| Compound | Theory | Remark | Valence band discontinuity ΔE_v (positive if higher in the film) [eV] |
|---|---|---|---|
| cubic RbCl(100)/cubic AlP(110) junction | ML-r²SCAN+rVV10 with HSE06 band edges | - | -2.51 |
| tetragonal AlGaAs2(112) [zincblende (110)]/cubic AlAs(110) junction | ML-r²SCAN+rVV10 with HSE06 band edges | - | 0.35 |
| trigonal MgBr2(0001)/rhombohedral Al2O3(0001) junction | ML-r²SCAN+rVV10 with HSE06 band edges | - | -0.75 |
| cubic Si(100)/β-TeO3(0001) junction | ML-r²SCAN+rVV10 with HSE06 band edges | - | 2.72 |
| pyrochlore La2Zr2O7(110)/orthorhombic Al2TiO5(010) junction | ML-r²SCAN+rVV10 with HSE06 band edges | - | 0.68 |
| orthorhombic PtO2(110)/hexagonal CdSe(10-10) junction | ML-r²SCAN+rVV10 with HSE06 band edges | - | -0.44 |
| Amm2 KNbO3(010) on I-42d CuInS2(110), fit 2 | ML-r²SCAN+rVV10 with HSE06 band edges | - | -2.77 |
| monoclinic AlGa3N4(010) [wurtzite (11-20)]/cubic CdTe(110) junction | ML-r²SCAN+rVV10 with HSE06 band edges | - | -1.17 |
| cubic SrN2O6(110)/monoclinic La2Si2O7(011) junction | ML-r²SCAN+rVV10 with HSE06 band edges | - | -1.82 |
| phase III KNO3(11-20)/cubic InP(100) junction | ML-r²SCAN+rVV10 with HSE06 band edges | - | -3.48 |
| P-4m2 Si3Ge(210) [diamond structure (310)] on Pm-3m BaSnO3(100) | ML-r²SCAN+rVV10 with HSE06 band edges | - | 2.78 |
| Fm-3m LiF(100) on P21/c Ba2Bi2O5(100) | ML-r²SCAN+rVV10 with HSE06 band edges | - | -3.88 |
| Pm-3m KMgF3(110) on F-43m GaAs(110) | ML-r²SCAN+rVV10 with HSE06 band edges | - | -6.63 |
| Cmc21 Si2N2O(110) on F-43m BN(110) | ML-r²SCAN+rVV10 with HSE06 band edges | - | -0.10 |
| cubic PbTe(110)/cubic K2Se(110) junction | ML-r²SCAN+rVV10 with HSE06 band edges | - | 1.26 |
| cubic SrTiO3(100)/rhombohedral RbHoS2(11-20) junction | ML-r²SCAN+rVV10 with HSE06 band edges | 4f levels left out | -1.68 |
| tetragonal SnO2(100)/orthorhombic Ag3PS4(010) junction | ML-r²SCAN+rVV10 with HSE06 band edges | - | -2.49 |
| cubic CaSe(100)/orthorhombic SrCaGe(001) junction | ML-r²SCAN+rVV10 with HSE06 band edges | - | -2.32 |
| tetragonal AgAuF4(101)/cubic MgAl2O4(111) junction | ML-r²SCAN+rVV10 with HSE06 band edges | - | 0.12 |
| rock-salt LiI(110)/cubic LaAlO3(110) junction, fit 2 | ML-r²SCAN+rVV10 with HSE06 band edges | - | 1.44 |
| rhombohedral RbSmO2(10-11)/tetragonal Ca4As2O(103) junction | ML-r²SCAN+rVV10 with HSE06 band edges | 4f levels left out | -3.38 |
| P-3m1 CaZn2As2(0001) on P42/nmc HfO2(100) | ML-r²SCAN+rVV10 with HSE06 band edges | - | 3.81 |
| ferroelectric orthorhombic HfO2(110)/rhombohedral RbTbSe2(0001) junction | ML-r²SCAN+rVV10 with HSE06 band edges | 4f levels left out | -4.40 |
| hexagonal SrCuAs(10-12)/orthorhombic BaMgF4(010) junction | ML-r²SCAN+rVV10 with HSE06 band edges | - | 7.04 |
| tetragonal MgF2(101)/monoclinic As2Se3(010) junction | ML-r²SCAN+rVV10 with HSE06 band edges | - | -4.79 |
| cubic SrTe(100)/orthorhombic AlTaO4(010) junction | ML-r²SCAN+rVV10 with HSE06 band edges | - | 3.04 |
| rhombohedral SrCN2(01-12)/tetragonal BaTiO3(100) junction | ML-r²SCAN+rVV10 with HSE06 band edges | - | 0.89 |
| trigonal Tm2O2S(01-11)/rhombohedral BaSnF6(10-10) junction | ML-r²SCAN+rVV10 with HSE06 band edges | 4f levels left out | 5.36 |
| trigonal SnS2(0001)/cubic Si(100) junction | ML-r²SCAN+rVV10 with HSE06 band edges | - | -0.89 |
| trigonal BeF2(10-11)/rhombohedral BiI3(01-12) junction, fit 3 | ML-r²SCAN+rVV10 with HSE06 band edges | - | -5.27 |
| tetragonal InGaAs2(001) [zincblende (100)]/tetragonal ZnSiAs2(101) junction | ML-r²SCAN+rVV10 with HSE06 band edges | - | 0.24 |
| monoclinic La2Si2O7(001)/cubic Dy2O3(110) junction | ML-r²SCAN+rVV10 with HSE06 band edges | 4f levels left out | -0.52 |